Learned estimates of DFT results (not first-principles results).

[ML-r2SCAN meta-GGA] W deposited on 4H-SiC(000-1): interfacial energy σ = 2.49 J/m2
[ML-r2SCAN meta-GGA] Nb₅Si₃ deposited on Ga₂AsP(110): interfacial energy σ = 1.18 J/m2
[ML-r2SCAN meta-GGA] GdB₆ deposited on Si(110): interfacial energy σ = 1.34 J/m2
[ML-r2SCAN meta-GGA] HfRu deposited on InAlAs₂(001): interfacial energy σ = 0.99 J/m2
[ML-r2SCAN meta-GGA] Au3Cu on β-Ga2O3(-201): interfacial energy σ = 1.40 J/m2
[ML-r2SCAN meta-GGA] PdTe deposited on GaN(0001): interfacial energy σ = 1.39 J/m2
[ML-r2SCAN meta-GGA] YIn3 on Ga2AsP(110): interfacial energy σ = 0.36 J/m2
[ML-r2SCAN meta-GGA] ZrNi deposited on Cd₂SeTe(110): interfacial energy σ = 0.06 J/m2
[ML-r2SCAN meta-GGA] ScPt deposited on diamond(111): interfacial energy σ = 2.81 J/m2
[ML-r2SCAN meta-GGA] PtSn₄ deposited on Ge(110): interfacial energy σ = 0.62 J/m2
[ML-r2SCAN meta-GGA] IrSi on AlGaN2(000-1): interfacial energy σ = 1.66 J/m2
[ML-r2SCAN meta-GGA] HfAl₃ deposited on GaN(0001): interfacial energy σ = -0.50 J/m2